{"compound": "zinc monoantimonide (ZnSb)", "space_group": "P2₁/c", "method": "ML-r2SCAN+rVV10", "cv at 298 K [J g⁻¹ K⁻¹]": 0.256}
{"compound": "KBiClF₃", "space_group": "Pbca", "method": "ML-r²SCAN", "cv at 298 K [J g⁻¹ K⁻¹]": 0.405}
{"compound": "CoNiGaAs", "space_group": "Pmn2₁", "method": "ML-r²SCAN", "cv at 298 K [J g⁻¹ K⁻¹]": 0.353}
{"compound": "HfZnN₂", "space_group": "I4̄2d", "method": "ML-r²SCAN", "cv at 298 K [J g⁻¹ K⁻¹]": 0.281}
{"compound": "Ba₃YAlSe₆", "space_group": "R3̄c", "method": "ML-r2SCAN+rVV10", "cv at 298 K [J g⁻¹ K⁻¹]": 0.261}
{"compound": "Ca₂Ni₂Zn", "space_group": "Immm", "method": "ML-r²SCAN", "cv at 298 K [J g⁻¹ K⁻¹]": 0.455}
{"compound": "bismuth chromite (BiCrO₃)", "space_group": "P2₁/c", "method": "ML-r²SCAN", "cv at 298 K [J g⁻¹ K⁻¹]": 0.319}
{"compound": "La₄Zr₄Co₁₇Pt₂", "space_group": "Amm2", "method": "ML-r²SCAN", "cv at 298 K [J g⁻¹ K⁻¹]": 0.276}
{"compound": "HfAgGe", "space_group": "P6₃mc", "method": "ML-r²SCAN", "cv at 298 K [J g⁻¹ K⁻¹]": 0.200}
{"compound": "MgCd₂P₂Se₈", "space_group": "C2/m", "method": "ML-r2SCAN+rVV10", "cv at 298 K [J g⁻¹ K⁻¹]": 0.319}
{"compound": "KCr₃(SeO₄)₂(OH)₆", "space_group": "R3̄m", "method": "ML-r2SCAN+U", "cv at 298 K [J g⁻¹ K⁻¹]": 0.689}
{"compound": "cesium titanium bromide (Cs₂TiBr₆)", "space_group": "Fm3̄m", "method": "ML-r2SCAN+rVV10", "cv at 298 K [J g⁻¹ K⁻¹]": 0.276}
{"compound": "KCr(CO3)2", "space_group": "P-1", "method": "ML-r2SCAN+U", "cv at 298 K [J g⁻¹ K⁻¹]": 0.728}
{"compound": "Y₅Ga₃", "space_group": "P4/ncc", "method": "ML-r²SCAN", "cv at 298 K [J g⁻¹ K⁻¹]": 0.299}
{"compound": "Pd₂WF₈", "space_group": "P1̄", "method": "ML-r2SCAN+U+rVV10", "cv at 298 K [J g⁻¹ K⁻¹]": 0.412}
{"compound": "SrGd₂ZrO₆", "space_group": "R3", "method": "ML-r²SCAN", "cv at 298 K [J g⁻¹ K⁻¹]": 0.346}
{"compound": "AgC3N2H6S", "space_group": "P-1", "method": "ML-r²SCAN", "cv at 298 K [J g⁻¹ K⁻¹]": 0.687}
{"compound": "Pd₃IrTe₈", "space_group": "C2/m", "method": "ML-r²SCAN", "cv at 298 K [J g⁻¹ K⁻¹]": 0.190}
{"compound": "MgZn9Cd2Te4S8", "space_group": "P-43m", "method": "ML-r2SCAN+rVV10", "cv at 298 K [J g⁻¹ K⁻¹]": 0.343}
{"compound": "MnMo₂ZnO₆", "space_group": "R3", "method": "ML-r2SCAN+U", "cv at 298 K [J g⁻¹ K⁻¹]": 0.474}
{"compound": "Ag₂ZnSiTe₂Hf₂", "space_group": "Fmm2", "method": "ML-r2SCAN+rVV10", "cv at 298 K [J g⁻¹ K⁻¹]": 0.206}
{"compound": "ordered YGa₀.₅Al₀.₅O₃", "space_group": "P2₁/c", "method": "ML-r²SCAN", "cv at 298 K [J g⁻¹ K⁻¹]": 0.506}
{"compound": "BeIn₂Te₄", "space_group": "I4̄", "method": "ML-r²SCAN", "cv at 298 K [J g⁻¹ K⁻¹]": 0.218}
{"compound": "CoFe₂IrO₈", "space_group": "Cmmm", "method": "ML-r2SCAN+U", "cv at 298 K [J g⁻¹ K⁻¹]": 0.450}